Sc₆Pt₁₃Al₄ (space group Im3̄m) by ML-r²SCAN → imaginary dielectric function ε_2 (interband only) at 1.5 eV 25.9